Surrogate-model predictions

Q: What does ML-predicted HSE06 give for the nearest-neighbour configuration of a single O vacancy and the N_O substitutional defect in polar orthorhombic HfO2 (Pca21)?
A: The binding energy (positive if they attract) (N_O(+3) + v_O(+2) → N_O–v_O(+5)) is -0.38 eV.